Approximate values from a learned model for materials that may not exist (not calculations)

[ML-HSE] As2S3 [P21/c], Si on As's site (remark: further charges may be stable): (+/0) thermodynamic transition level above the valence band edge = 1.39 eV
[ML-r²SCAN] LiRhBi2 [P-3m1], (Li_Rh + Rh_Li) defect complex, charge: 0: close anti-site pair energy = 0.81 eV
[ML-r²SCAN] B0.66Zr0.34OxNy glass (N/(N+O) = 0.57) (remark: a learned potential made the glass): ε(0) = 12.9
[ML-r2SCAN+rVV10] I [Cmce], (100) surface: ionization potential (IP) = 6.14 eV
[ML-r2SCAN+rVV10 with HSE06 band edges] orthorhombic Rb2P3(111)/cubic CdTe(100) heterojunction: valence-band edge of Rb2P3 above that of CdTe = 0.67 eV
[ML-r²SCAN] Zn3MnVC4 [C2]: predicted band gap = 0.00 eV
[ML-r2SCAN+rVV10 with HSE06 band edges] tetragonal AuI(001)/hexagonal BN(0001) heterojunction: valence-band edge of AuI above that of BN = 1.64 eV
[ML-r2SCAN+rVV10] amorphous Si22.7Sr7.3Ta4.9O65 (remark: a learned potential made the glass): energy of formation ΔE_f = -3.07 eV/atom
[an ML model of the study of adsorption in HSE06 (starting from r2SCAN's structures)] Co3Sc2Ga4Al (110) [P4/mmm]: ΔE_O* (HSE06) = -1.64 eV
[ML-r2SCAN+rVV10] Mg2Cu5Ag5S8 [C2/m] (remark: without LO-TO splitting): highest-frequency Γ mode without LO–TO splitting = 380 cm⁻¹
[ML-r²SCAN] amorphous SiO2/HfO2 with a mixed-oxide dipole layer (75% La, 25% Be) (remark: a learned potential made the glass; this method failed a lab check; the HfO2 is largely crystalline): Vth change = -0.515 V
[ML-r2SCAN+rVV10 with HSE06 band edges] hexagonal Ti2AlC(0001) contact to tetragonal Sr2TiO4(001) (remark: this method failed a lab check): n-type SBH = -0.11 eV
[ML-r2SCAN+rVV10] LiTcSn4 [I4/mcm]: formation energy from the elements = -0.10 eV/atom
[ML-r2SCAN with HSE06 band edges] AgIn5S8 [F-43m], Bi on In's site (remark: further charges may be stable): (+/0) thermodynamic transition level above the valence band edge = 0.49 eV
[ML-r²SCAN] MgAu5Ga [P4/mmm], (001) surface: work function φ = 4.64 eV
[ML-HSE] C6H8Cl2N4 [C2/c]: predicted band gap = 4.24 eV
[ML-r2SCAN+D3] amorphous gallium-silicon-arsenic-tellurium (8 at.% Ga, 8 at.% Si, 23 at.% As and 61 at.% Te) (remark: a learned potential made the glass): predicted bandgap without tail states = 1.07 eV
[ML-r2SCAN+rVV10] amorphous Bi50La29Zr21 oxide (remark: a learned potential made the glass): volumetric mass density = 7.10 g/cm^3
[ML-r2SCAN+rVV10 with HSE06 band edges] Pm-3m BaZrO3(100) on P3221 SiO2(01-11), fit 4: valence-band edge of BaZrO3 above that of SiO2 = 1.72 eV
[ML-r2SCAN+rVV10] V2C(111)–Rh(001) interface (remark: this method failed a lab check): interfacial cleavage energy = 4.91 J m-2
[ML-r²SCAN] TlAgTiSe3 [Cmcm]: formation energy from the elements = -0.77 eV/atom
[ML-r²SCAN] La8AlGe5 [I-4]: plasma frequency = 1.27 eV
[ML-DD-RSH-CAM] ScN [F-43m], scandium antisite on the nitrogen site (remark: further charges may be stable): (+/0) thermodynamic transition level above the valence band edge = 3.15 eV
[ML-r²SCAN] La2Rh2PtSi3 [Amm2]: plasma frequency = 3.44 eV
[ML-r2SCAN+D3] amorphous arsenic-selenium (22 at.% As and 78 at.% Se) (remark: a learned potential made the glass): predicted bandgap without tail states = 1.60 eV
[ML-r2SCAN+rVV10] Rb2HgTe2 (100) [I-42d]: surface energy = 0.27 J m-2
[ML-r2SCAN with HSE06 band edges] ZrRu2 on a ZnSe(001) substrate (remark: this method failed a lab check): n-type SBH = 1.06 eV
[ML-r2SCAN+rVV10] amorphous indium-arsenic-antimony-tellurium (9 at.% In, 46 at.% As, 10 at.% Sb and 35 at.% Te) (remark: a learned potential made the glass): energy of formation ΔE_f = 0.02 eV/atom
[an ML model of a dielectric-dependent hybrid + SOC] Sr0.5Ca0.5Zr0.75Ti0.25O3/CaZrO3 on SrSnO3(001) (remark: this method failed a lab check): conduction-band edge of CaZrO3 above that of Sr0.5Ca0.5Zr0.75Ti0.25O3 = 1.16 eV
[ML-r²SCAN] Zr3CuGa2 (001) [P4/mmm]: work function φ = 4.36 eV
[ML-HSE06 + SOC] In0.625Al0.1875Ga0.1875As/AlAsSb (93.75% Sb) on GaAs(001) (remark: this method failed a lab check): conduction-band edge of AlAs0.0625Sb0.9375 above that of In0.625Al0.1875Ga0.1875As = 0.29 eV
[ML-r²SCAN] ordered MgTe0.125Se0.875 [F-43m]: direction-averaged coefficient of linear thermal expansion (CLTE) at room temperature = 5.8 10⁻⁶/K